# Output of a DFT surrogate for possibly hypothetical materials (not simulated directly)

Calculations on Rb$_2$SrF$_4$ (Cmcm) with ML-r2SCAN meta-GGA yield an ε$_∞$ (r2SCAN) of 2.0.
With ML-r2SCAN+rVV10 with HSE06 band edges, we obtain for Fm-3m Ag(110) on Pmn21 Cu2ZnSiS4(010) (remark: this method failed a lab check) a Schottky barrier to the conduction band of 1.2 eV.
With ML-r2SCAN meta-GGA, we obtain for BaSr$_8$Au$_4$ (C2/m) a bulk modulus of 18 GPa.
Calculations on Na8Ac7Ag8SbSe24 (Iba2) with ML-r2SCAN+rVV10 yield a conduction-band effective mass of 0.7 m_e.
With ML-r2SCAN+rVV10, we obtain for ditungsten carbide (010) grown on barium stannate (100) (remark: this method failed a lab check) a W$_{sep}$ of 3.3 J/m^2.
Calculations on Li$_2$MnZrO$_4$ (I$\bar{4}$m2) with ML-r2SCAN+U yield a conduction-band effective mass of 0.6 m_e.
Calculations on the junction between Y$_{0.5}$Bi$_{0.5}$Al$_{0.5}$Sc$_{0.5}$O$_3$ and calcium stannate on a (001) SrTiO$_3$ substrate with an ML model of a dielectric-dependent hybrid with spin–orbit coupling (remark: this method failed a lab check) yield a VBO (Y$_{0.5}$Bi$_{0.5}$Al$_{0.5}$Sc$_{0.5}$O$_3$ relative to CaSnO$_3$) of 1.9 eV.
With ML-r2SCAN meta-GGA, we obtain for Ti$_4$Mn$_2$Re$_2$Au$_5$C$_4$ (C2/m) a plasma frequency ω$_p$ of 2.5 eV.
With ML-r2SCAN meta-GGA, we obtain for Al$_2$GeO$_5$ (Cc) an ε$_∞$ (r2SCAN) of 3.3.
With ML-r2SCAN+rVV10, we obtain for amorphous Hf44W36Si20 oxide (remark: a learned potential made the glass) a mass density of 6.1 g/cm^3.
Calculations on Mn$_2$Rh$_3$Sb (P$\bar{3}$m1) with ML-r2SCAN meta-GGA yield a plasma frequency ω$_p$ of 3.7 eV.
Calculations on Au$_2$Se$_3$O$_{10}$ (2L) with ML-r2SCAN+rVV10 (remark: this method failed a lab check) yield a work of separation W$_{sep}$ of 0.40 J/m^2.
With ML-HSE06+D3, we obtain for CdGa2SnP4 (P1) (remark: without LO-TO splitting) a maximum zone-center phonon frequency (no LO-TO splitting) of 381 cm-1.
With ML-r2SCAN meta-GGA, we obtain for Ti$_2$Ga on a cadmium sulfide (000$\bar{1}$) substrate an interfacial energy σ of -0.6 J/m^2.
With ML-r2SCAN meta-GGA, we obtain for Ta$_2$Ni on a Ga$_2$AsSb(110) substrate an interfacial energy σ of 0.8 J/m^2.
Calculations on amorphous SiO2/HfO2 with an oxide layer of 75% Pa and 25% Lu with ML-r2SCAN meta-GGA (remark: a learned potential made the glass; this method failed a lab check; the HfO2 is largely crystalline) yield a threshold voltage shift ΔV$_{th}$ of -0.11 V.
Calculations on a single platinum impurity atom in Re (Im$\bar{3}$m) with ML-r2SCAN meta-GGA yield a ΔH$_{sol}$ (elemental solute reference) of -0.1 eV.
With ML-G0W0 with spin-orbit coupling, we obtain for Al2ZnHg2Te3S3 (Imm2) an estimated VBM–CBM gap of 1.7 eV.
With ML-HSE06 with spin–orbit coupling, we obtain for the junction between indium arsenide and In$_{0.375}$Al$_{0.625}$As$_{0.25}$Sb$_{0.75}$ on a (001) InAs substrate (remark: this method failed a lab check) a CBO (In$_{0.375}$Al$_{0.625}$As$_{0.25}$Sb$_{0.75}$ relative to InAs) of 1.2 eV.
Calculations on the (111) surface of Ga2Ag3Au3 (P1) with ML-RPBE yield a N adsorption energy (RPBE) of 1.4 eV.
Calculations on the Ga$_2$TeS$_2$ (110) surface (I4$_1$md) (from the bulk band edges) with ML-r2SCAN+rVV10 yield an E$_{vac}$ − E$_{VBM}$ of 5.7 eV.
With an ML model of a dielectric-dependent hybrid with spin–orbit coupling, we obtain for the junction between BaHf$_{0.5}$Ge$_{0.5}$O$_3$ and lanthanum scandate on a (001) LaScO$_3$ substrate (remark: this method failed a lab check) a CBO (LaScO$_3$ relative to BaHf$_{0.5}$Ge$_{0.5}$O$_3$) of 0.2 eV.
Calculations on amorphous Ti$_{0.43}$Si$_{0.38}$La$_{0.19}$O$_{1.905}$ with ML-r2SCAN meta-GGA (remark: a learned potential made the glass) yield an estimated electronic gap counting tail states of 3.2 eV.
With ML-HSE06 with spin–orbit coupling, we obtain for the junction between Al$_{0.75}$Ga$_{0.25}$As$_{0.3125}$P$_{0.6875}$ and AlGaP (Al content 12.5%) on a (001) GaAs substrate (remark: this method failed a lab check) a VBO (Al$_{0.75}$Ga$_{0.25}$As$_{0.3125}$P$_{0.6875}$ relative to Al$_{0.125}$Ga$_{0.875}$P) of -0.3 eV.
Calculations on RbV$_3$Si$_6$O$_{17}$ (Cc) with ML-r2SCAN+U+rVV10 yield a ΔH$_f$ of -2.9 eV/atom.
Calculations on the YNb$_2$Ge$_2$ (110) surface (I4/mmm) with ML-r2SCAN+D4 yield a work function Φ of 3.7 eV.
Calculations on As$_3$O$_8$ (Pbam) with ML-r2SCAN+U yield a rigidity modulus of 78 GPa.
Calculations on the niobium diantimonide (20$\bar{1}$)/indium oxyfluoride (101) interface with ML-r2SCAN+rVV10 with HSE06 band edges (remark: this method failed a lab check) yield a Schottky barrier to the conduction band of -0.1 eV.
With ML-r2SCAN+rVV10, we obtain for amorphous Si48Ba24B15La13 oxide (remark: a learned potential made the glass) a modulus of elasticity of 55 GPa.
Calculations on C$_{24}$H$_{14}$O$_4$ (P$\bar{1}$) with ML-r2SCAN+rVV10 and HSE06 yield an electronic contribution to the dielectric constant of 3.4.
Calculations on amorphous Si$_{0.6}$Ta$_{0.34}$Ti$_{0.06}$O$_{2.17}$ with ML-r2SCAN meta-GGA (remark: a learned potential made the glass) yield an estimated electronic gap counting tail states of 3.9 eV.
With an ML model of a learned potential, we obtain for amorphous Si$_{0.58}$La$_{0.3}$Sc$_{0.12}$O$_{1.79}$ a mass density of 3.8 g/cm^3.